At the ML-r²SCAN+rVV10 with HSE06 band edges level, monolayer PtSe2 on Cu3Au(111) (remark: this method failed a lab check) shows an electron barrier of 0.87 eV.